Surrogate-model predictions for known or invented materials.

[ML-HSE06 + spin-orbit coupling] In0.8125Ga0.1875P/AlAs heterostructure (substrate: AlAs0.75Sb0.25(001)) (remark: this method failed a lab check): conduction band step from In0.8125Ga0.1875P to AlAs = 0.26 eV
[ML-r2SCAN+rVV10] (111)-oriented Cl3CsMg surface [Pnma]: surface energy γ = 0.33 J/m²
[ML-DFT-r2SCAN] CuNi6Os3Pt [Cmmm]: estimated band gap Eg = 0.00 eV
[ML-r2SCANh] KMnV3Sb2O14 [P42/mnm]: high-frequency dielectric constant = 3.74
[ML-DFT-r2SCAN] Ca3GeO [Pnma], Ca and Ge on each other's sites, charge: 0: formation energy of a close antisite pair = 8.19 eV
[ML-DFT-r2SCAN] ScZn4B2Pt13 [P-4m2]: ħω_p = 3.60 eV
[ML-DFT-HSE06] FeLiO2 [C2/m], interstitial O (remark: further charges may be stable): (+/0) donor level above the valence band = 0.77 eV
[ML-DFT-r2SCAN] Zr4C2SbAs [P-6m2], (11-20) surface: work function = 3.45 eV
[ML-r2SCAN+rVV10] P2Zn [I4122] (remark: without LO-TO splitting): highest optical phonon frequency at Γ = 464 cm^-1
[ML-r2SCAN+rVV10 with HSE06 band edges] MgGeP2(100) covered by Sr3As4(010): valence band step from MgGeP2 to Sr3As4 = 0.37 eV
[ML-r2SCAN+rVV10] amorphous Sn49P33Zr18 oxynitride with 31% N (remark: a learned potential made the glass): density (d) = 5.15 g/cm^3
[ML-r2SCAN+rVV10 with HSE06 band edges] CaAl2O4(111) (Fd-3m) covered by rhombohedral MoS2(0001): valence band step from CaAl2O4 to MoS2 = 0.08 eV